# ML estimates

When Mn4GeBi in P4/nmm, no. 129 is calculated with ML-DFT-PBEsol, the electrical resistivity at 300 K is 112 μΩ cm.